Calculated results with some random noise added

When Ba on Hf's site next to W on Hf's site in monoclinic HfO2 in P21/c is calculated with approximate hybrid DFT (HSE06) (remark: some electrons of Ba_Hf–W_Hf(-3) may be the host's own), the binding energy (positive if they attract) (Ba_Hf(-2) + W_Hf(-1) → Ba_Hf–W_Hf(-3)) is -0.39 eV.